ML-DFT-HSE06 predicts that Sn(SO4)2 [C2/m] (remark: without LO-TO splitting) has an ω_max(Γ) of 1387 1/cm. ML-DFT-r2SCAN gives Rb3TeO4F [P-43m] (remark: without LO-TO splitting) an ω_max(Γ) of 786 1/cm. ML-DFT-r2SCAN predicts that Sr2MgTeO6 [R-3] (remark: without LO-TO splitting) has an ω_max(Γ) of 773 1/cm. ML-DFT-r2SCAN predicts that ordered Zn0.5Hg0.5Se0.5S0.5 [P1] (remark: without LO-TO splitting) has an ω_max(Γ) of 296 1/cm. ML-DFT-r2SCAN predicts that K2Cd2(SO4)3 [Cmce] (remark: without LO-TO splitting) has an ω_max(Γ) of 1246 1/cm. ML-r2SCAN+rVV10 gives Ac2Se2S [Pnma] (remark: without LO-TO splitting) an ω_max(Γ) of 267 1/cm. ML-r2SCAN+U gives MnCO4·H2O [C2/c] (remark: without LO-TO splitting) an ω_max(Γ) of 3426 1/cm. ML-DFT-r2SCAN predicts that Ca3GdRu2O9 [P6_3/mmc] (remark: without LO-TO splitting) has an ω_max(Γ) of 786 1/cm. ML-HSE06+D3 predicts that Zn2TeSe [R3m] (remark: without LO-TO splitting) has an ω_max(Γ) of 218 1/cm. ML-r2SCAN+U gives CeMnO3 [C2/c] (remark: without LO-TO splitting) an ω_max(Γ) of 588 1/cm. ML-DFT-HSE06 predicts that Cs2Sn3Mo3WO19 [C2] (remark: without LO-TO splitting) has an ω_max(Γ) of 988 1/cm. ML-DFT-r2SCAN predicts that AgGeS2 [R-3] (remark: without LO-TO splitting) has an ω_max(Γ) of 396 1/cm. ML-DFT-r2SCAN predicts that Gd4Cd4TeO13 [Fd-3m] (remark: without LO-TO splitting) has an ω_max(Γ) of 677 1/cm. ML-DFT-r2SCAN predicts that PdCrTe4 [C2/m] (remark: without LO-TO splitting) has an ω_max(Γ) of 219 1/cm. ML-DFT-r2SCAN predicts that Tb(ZnCO2)3 [R3m] (remark: without LO-TO splitting) has an ω_max(Γ) of 1631 1/cm. ML-r2SCANh gives ordered ZnBSe1.5S0.5 [C2] (remark: without LO-TO splitting) an ω_max(Γ) of 681 1/cm. ML-DFT-r2SCAN gives Rb2In2Sb3 [P2_1/c] (remark: without LO-TO splitting) an ω_max(Γ) of 192 1/cm. ML-DFT-r2SCAN gives AlGe3N5 [Cmc2_1] (remark: without LO-TO splitting) an ω_max(Γ) of 950 1/cm. ML-r2SCAN+rVV10 gives BGGSe [P1] (remark: without LO-TO splitting) an ω_max(Γ) of 305 1/cm. ML-r2SCAN+rVV10 predicts that SrCd2P2 [P-3m1] (remark: without LO-TO splitting) has an ω_max(Γ) of 254 1/cm. ML-r2SCAN+rVV10 predicts that LaTiSbS6 [Cmc2_1] (remark: without LO-TO splitting) has an ω_max(Γ) of 399 1/cm. ML-DFT-r2SCAN gives RbHg2 [Imma] (remark: without LO-TO splitting) an ω_max(Γ) of 119 1/cm. ML-r2SCAN+U predicts that CsAgCuF5 [C2/c] (remark: without LO-TO splitting) has an ω_max(Γ) of 505 1/cm. ML-DFT-r2SCAN predicts that Ba7Ti3 [P6_3mc] (remark: without LO-TO splitting) has an ω_max(Γ) of 196 1/cm. ML-DFT-r2SCAN gives RuSb32O47 [P1] (remark: without LO-TO splitting) an ω_max(Γ) of 737 1/cm. ML-DFT-r2SCAN gives gadolinium orthoferrite [P321] (remark: without LO-TO splitting) an ω_max(Γ) of 665 1/cm. ML-r2SCAN+U gives RaMn3(PO4)3 [P-1] (remark: without LO-TO splitting) an ω_max(Γ) of 1143 1/cm. ML-DFT-r2SCAN gives Sr2Ca5Ce2Ag2N8 [P6_3/mmc] (remark: without LO-TO splitting) an ω_max(Γ) of 606 1/cm. ML-PBEsol+U gives barium molybdate [P-1] (remark: without LO-TO splitting) an ω_max(Γ) of 910 1/cm. ML-DFT-r2SCAN predicts that yttrium oxyorthogermanate [Pnma] (remark: without LO-TO splitting) has an ω_max(Γ) of 805 1/cm. ML-DFT-r2SCAN gives EuAlF6 [P-1] (remark: without LO-TO splitting) an ω_max(Γ) of 639 1/cm. ML-r2SCAN+U gives Sr3Zn2Si3O12 [I4_1/a] (remark: without LO-TO splitting) an ω_max(Γ) of 998 1/cm.